V on Zn's site in BaZn2(AsO4)2 (P21/c) (in the growth that favours it most) was studied in ML-r²SCAN with HSE06 band edges (remark: further charges may be stable), where its formation energy with the Fermi level at midgap equals 1.1 eV.